Machine-learning estimates, not calculations

Within ML-r2SCAN+rVV10, TaB2(0001) on Nb2GaC(0001) is found to have a work of separation of 6.77 J/m². Within ML-r2SCAN+rVV10, SrPd5(10-10) on Ba4As2O(110) (remark: this method failed a lab check: work of separation) is found to have a work of separation of 1.77 J/m². ScPt(110) on NaF(100) was studied in ML-r2SCAN+rVV10 (remark: this method failed a lab check: work of separation), where its work of separation equals 0.83 J/m². Within ML-r2SCAN+rVV10, Zr5Al3C(10-10) on AlAs(110) (remark: this method failed a lab check: work of separation) is found to have a work of separation of 1.91 J/m². ZrIr3(100) on TaMoN(001) was studied in ML-r2SCAN+rVV10, where its work of separation equals 3.18 J/m². TiC(100) on Ca2Sn(100) was studied in ML-r2SCAN+rVV10 (remark: this method failed a lab check: work of separation), where its work of separation equals 1.01 J/m². Mg(10-10) on SnF3(111) was studied in ML-r2SCAN+rVV10 (remark: this method failed a lab check: work of separation), where its work of separation equals 1.4 J/m². Within ML-r2SCAN+rVV10, Pd2B(010) on ScB2(0001) is found to have a work of separation of 3.54 J/m². Within ML-r2SCAN+rVV10, MgCu2(110) on Mg2V2O7(010) (remark: this method failed a lab check: work of separation) is found to have a work of separation of 1.16 J/m². TmTl(100) on TiSi2(111) (Fddd) was studied in ML-r2SCAN+rVV10, where its work of separation equals 2.91 J/m². Within ML-r2SCAN+rVV10, ScB2(11-20) on SiS2(010) (remark: this method failed a lab check: work of separation) is found to have a work of separation of 1.07 J/m². Within ML-r2SCAN+rVV10, body-centered cubic W(100) on SrMg(100) is found to have a work of separation of 2.8 J/m².